| crystal | space group | case | functional | remark | result |
|---|---|---|---|---|---|
| Cu1 Na14 O22 Ti7 | P-1 | F at the O position | ML-r2SCAN with HSE06 band edges | further charges may be stable | transition level below conduction band (+1/0) 1.04 eV |
| Ba6 Rh2 Te1 | P-31m | - | ML-r2SCAN | - | permittivity at 633 nm (ε2) 7.9 |